Values estimated by a neural network for possibly hypothetical materials (not calculations)

Formula; Symmetry; System; Functional; Remark; Result
glassy tellurium barium bismuth oxide (Te₀.₆₂Ba₀.₂₁Bi₀.₁₇O₁.₇₀₅); -; -; ML-r²SCAN+rVV10; a learned potential made the glass; density 5.90 g/cm³
C6H8BKN4; Cmc21; -; an ML model of an optimally tuned hybrid; -; estimated band gap 8.15 eV
Si₃Sb₆S₁₉ (011̄2) surface; R3̄c; from the bulk band edges; ML-r²SCAN+rVV10; -; ionization potential 6.01 eV
Pd₄AlAg; Pmc2₁; -; ML-r²SCAN; -; formation energy -0.43 eV per atom
SrZrO3/AgTaO3 on BaZr0.5Sn0.5O3(001); -; -; an ML model of a dielectric-dependent hybrid + SOC; this method failed a lab check; hole barrier from the first layer into the second -0.99 eV
PdSbS in bilayer form; -; -; ML-r²SCAN+rVV10; this method failed a lab check; work of separation 0.504 J/m²
RbSrBr₃; Imma; -; ML-r²SCAN+rVV10; -; hole mass 3.17 m_e
CoGa(110)/CaSe(100) interface; -; -; ML-r²SCAN+rVV10; this method failed a lab check; work of separation 0.81 J/m²
Ru3Sn; Pmmn; -; ML-r²SCAN+rVV10; -; formation energy 0.10 eV per atom
VGe₂/Si(100) interface; -; -; ML-r²SCAN; -; interface energy 1.10 J/m²
junction between Mg₀.₈₁₂₅Zn₀.₁₈₇₅S and Ga₀.₅₆₂₅Al₀.₄₃₇₅As, strained to AlP₀.₆₈₇₅Sb₀.₃₁₂₅ (001); -; -; ML-HSE06 + SOC; this method failed a lab check; electron barrier from the first layer into the second 0.01 eV
CaHfF₆; Fm3̄m; -; ML-r²SCAN+rVV10; -; mean electron effective mass 0.68 electron masses
α-In₂Se₃ monolayer (tetrahedral In down) supported on NiSi₂(110); -; -; ML-r²SCAN+rVV10 with HSE06 band edges; this method failed a lab check; electron barrier 0.57 eV
Ba₃Ca₄Te₃C₃O₁₉; C2/c; -; ML-r²SCAN; without LO-TO splitting; highest zone-center phonon frequency 1453 cm⁻¹
rubidium molybdate (Rb₂MoO₄); Fddd; O vacancy; ML-HSE06; further charges may be stable; transition level above valence band (0/-1) 5.84 eV
Ti₄AuZnN₂ (0001) surface; P6̄m2; -; ML-r²SCAN; -; work function 4.45 eV